Surrogate-model predictions:

ML-r²SCAN+rVV10 predicts that a dilute Y solute in As [R-3m] has a heat of solution with respect to the pure elemental solute of -1.21 eV. ML-r²SCAN+rVV10 with HSE06 band edges predicts that Bi12SiO20(100) with a Ba3P14(010) overlayer has a hole barrier from Ba3P14 into Bi12SiO20 of 1.24 eV. ML-r²SCAN predicts that Mg16CrAl12 [#160] has an estimated band gap of 0.00 eV. ML-r²SCAN+rVV10 gives Ni(001) on Ta2C(0001) (anti-CdI2 structure) (remark: this method failed a lab check) a reversible work per unit area to separate the interface into two free surfaces of 5.75 J/m².